Machine-learning estimates for known or invented materials (not first-principles results)

crystal  theory  remark  result
amorphous La35Si35Y30 oxynitride with 29% N  ML-r2SCAN  a learned potential made the glass  formation energy -2.88 eV/atom
scandium antimonide (100)/AlGaAs2(100) [zincblende (110)] interface  ML-r²SCAN+rVV10 with HSE06 band edges  this method failed a lab check  n-type Schottky barrier 0.94 eV